Machine-learning estimates, not calculations

C in place of one Si atom next to Y substituting for Si in β-Si3N4 was studied in ML-predicted HSE06, where its binding energy (positive if they attract) (Fermi level at the valence band's top) equals 1.45 eV.
Within estimated HSE06, Ga on Mo's site next to interstitial H in bulk 2H-MoS2 is found to have a binding energy (positive if they attract) (Ga_Mo(-2) + H_i(+1) → Ga_Mo–H_i(-1)) of 1.37 eV.
Within ML-HSE06, a complex of Cd in place of one Sc atom and Hf on the Sc site in C-type Sc2O3 is found to have an energy released by the reaction Cd_Sc(-1) + Hf_Sc(-1) → Cd_Sc–Hf_Sc(-2) of -0.02 eV.
Within ML-HSE06, Si on Zr's site next to interstitial N in monoclinic ZrO2 is found to have a fixed-charge binding energy (q = +5) of 2.29 eV.
Within ML-HSE06, B on Hf's site next to interstitial F in Hf0.5Zr0.5O2 in hafnia's polar orthorhombic form, with Hf and Zr in alternate (001) planes is found to have an energy lowering upon pairing, B_Hf(0) + F_i(0) → B_Hf–F_i(0) of 1.57 eV.
The As_Si-Hf_Si pair in alpha-quartz SiO2 was studied in ML-predicted HSE06, where its stabilization energy of the pair in As_Si(+1) + Hf_Si(0) → As_Si–Hf_Si(+1) equals 0.26 eV.
Within estimated HSE06, a nearest-neighbor pair of interstitial sodium and a silicon atom occupying an indium site in zinc-blende InP is found to have a binding energy (positive if they attract) (between neutral defects) of -0.4 eV.
A Cl_O substitution paired with Ge substituting for Al in alpha-Al2O3 in R-3c was studied in surrogate HSE06, where its charge-neutral pair binding energy equals 3.87 eV.
B occupying one In site and substitutional B on the Ga site on neighbouring sites in crystalline InGaZnO4, with Ga and Zn ordered in rows was studied in estimated HSE06, where its binding energy (Fermi level at the conduction band's bottom) equals 0.12 eV.
The Ga_Al-O_i pair in wurtzite AlN was studied in ML-estimated HSE06, where its binding energy (positive if they attract) (Ga_Al(0) + O_i(0) → Ga_Al–O_i(0)) equals -0.04 eV.
Fe substituting for Ga paired with Si substituting for Ga in monoclinic Ga2O3 was studied in surrogate HSE06, where its reaction energy gain for Fe_Ga(0) + Si_Ga(+1) → Fe_Ga–Si_Ga(+1) equals 0.02 eV.
Within ML-estimated HSE06, a nearest-neighbor pair of Fe on the Ga site and Cl at a N site in wurtzite GaN in P63mc is found to have an energy gain upon Cl_N(+2) + Fe_Ga(0) → Cl_N–Fe_Ga(+2) of 0.13 eV.
Substitutional P on the Se site and one Hf atom in place of a host W atom on neighbouring sites in 2H-WSe2 was studied in surrogate HSE06, where its binding energy associated with Hf_W(0) + P_Se(-1) → Hf_W–P_Se(-1) equals 0.1 eV.
Within ML-estimated HSE06, Ti occupying one Hf site with substitutional Nb on the Hf site as its nearest neighbour in monoclinic HfO2 in P21/c is found to have a binding energy of the pair in charge state -1 of 0.09 eV.
Within ML-estimated HSE06, Cu at an interstitial site and one Ni atom in an interstitial position side by side in silicon is found to have a binding energy in the neutral charge state of 0.18 eV.
Within surrogate HSE06, Br on Ge's site next to interstitial Fe in diamond-cubic Ge in Fd-3m is found to have a pair binding energy at total charge +2 of 0.4 eV.
The nearest-neighbour pair of the Cr_i defect and a single O vacancy in wurtzite ZnO was studied in surrogate HSE06, where its binding energy (positive if they attract) (v_O(0) + Cr_i(0) → v_O–Cr_i(0)) equals 0.78 eV.
Within ML-estimated HSE06, Ga at a Si site next to interstitial Be in 4H-SiC in P63mc is found to have a binding energy (positive if they attract) (between neutral defects) of 2.31 eV.
Within surrogate HSE06, the first-neighbour pair formed by the H_i defect and substitutional F on the As site in zinc-blende GaAs is found to have an energy lowering upon pairing, F_As(0) + H_i(-1) → F_As–H_i(-1) of 1.51 eV.
Within ML-HSE06, Sn at a site normally held by Zn with substitutional As on the Se site as its nearest neighbour in zinc-blende ZnSe is found to have an association energy for As_Se(-1) + Sn_Zn(0) → As_Se–Sn_Zn(-1) of 0.42 eV.
Within ML-HSE06, a complex of a N_Sb substitution and a Sc_Ga substitution in zinc-blende GaSb in F-43m is found to have an energy released by the reaction N_Sb(0) + Sc_Ga(0) → N_Sb–Sc_Ga(0) of 0.59 eV.
The Be-on-Al substitution and Ag at a site normally held by Al side by side in zinc-blende AlAs was studied in ML-predicted HSE06, where its stabilization energy of the pair in Ag_Al(0) + Be_Al(-1) → Ag_Al–Be_Al(-1) equals 0.17 eV.
Within surrogate HSE06, a vacancy on the O site beside a Zr_Mg substitution in MgO in Fm-3m is found to have a binding energy of the pair in charge state 0 of 0.9 eV.
Within ML-predicted HSE06, the P-on-Te substitution directly beside the Br-on-Te substitution in zinc-blende CdTe is found to have a Fermi-level-dependent binding energy at the valence band's top of 0.12 eV.